Surrogate-model predictions

At the ML-predicted HSE06 hybrid DFT level, the Zr_Si-P_Si complex in beta-trisilicon tetranitride (P6_3/m) shows a binding energy (positive if they attract) (P_Si(-1) + Zr_Si(-1) → P_Si–Zr_Si(-2)) of 0.77 eV.
At the ML-estimated HSE06 hybrid DFT level, the Ti_Si-Se_C complex in 4H-carborundum shows a binding energy (positive if they attract) (Fermi level at the valence band's top) of 0.73 eV.
At the ML-HSE06 hybrid DFT level, the N_i-Sn_Hf complex in monoclinic hafnium dioxide (remark: shallow levels aren't counted) shows a transition level above valence band (-3/-5) of 5.12 eV.
At the ML-HSE06 hybrid DFT level, Cl on O's site next to interstitial Fe in monoclinic ZrO2 (P21/c) shows a binding energy (positive if they attract) (Fermi level at the host's own trapped hole's level) of -1.14 eV.
According to ML-estimated HSE06 hybrid DFT, the v_In-Ca_In complex in c-indium sesquioxide has a binding energy (positive if they attract) (Ca_In(-1) + v_In(0) → Ca_In–v_In(-1)) of 0.55 eV.
At the ML-HSE06 hybrid DFT level, the F_i-Mn_Sn complex in rutile stannic oxide shows a binding energy (positive if they attract) (between neutral defects) of 0.86 eV.
According to surrogate HSE06 hybrid DFT, Fe on B's site next to Mn on B's site in cubic BAs (F-43m) has a binding energy (positive if they attract) (Fe_B(-1) + Mn_B(0) → Fe_B–Mn_B(-1)) of 0.16 eV.
At the ML-estimated r2SCAN meta-GGA level, boron hopping between interstitial positions in dicopper oxide (Pn-3m) (cuprite, +3 charge state) shows a migration barrier of 0.89 eV.
According to ML-estimated HSE06 hybrid DFT, the Hf_Ga-Al_Ga complex in gallium(III) nitride has a binding energy (positive if they attract) (Al_Ga(0) + Hf_Ga(+1) → Al_Ga–Hf_Ga(+1)) of 0.02 eV.
At the surrogate HSE06 hybrid DFT level, the Li_i-Y_Ti complex in anatase titania shows a binding energy (positive if they attract) (Y_Ti(-1) + Li_i(+1) → Y_Ti–Li_i(0)) of 0.04 eV.
According to ML-predicted HSE06 hybrid DFT, the v_Ga-Mg_Ga complex in CuAu-I ordered InGaAs2 (P-4m2) (an ordered alloy) (remark: shallow levels aren't counted) has a transition level above valence band (0/-1) of 0.07 eV.
According to ML-HSE06 hybrid DFT, the F_i-Ca_Si complex in low quartz (silicon dioxide) has a binding energy (positive if they attract) (Ca_Si(0) + F_i(0) → Ca_Si–F_i(0)) of 1.97 eV.